Compound	Space group	Case	Theory	Remark	Defect's formation energy in mid-gap, under the growth that favours it [eV]
HgGa4Sb4Te	R3m	interstitial H	an ML model of the study of a defect (r²SCAN, against HSE06's band edges)	further charges may be stable	1.64